Estimated by a model fitted to DFT

{"compound": "monoclinic gallium oxide", "system": "complex of a Mg-for-Ga substitution and a Ca-for-Ga substitution", "method": "estimated HSE06", "E_b for Ca_Ga^{1-} + Mg_Ga^{0} -> (Ca_Ga-Mg_Ga)^{1-} (isolated defects minus complex) [eV]": 0.22}
{"compound": "wurtzite AlN", "space_group": "P63mc", "system": "W on Al's site next to interstitial vanadium (V, which isn't a vacancy)", "method": "ML-predicted HSE06", "E_b for W_Al^{0} + vanadium_i^{1+} -> (W_Al-vanadium_i)^{1+} (isolated defects minus complex) [eV]": 1.43}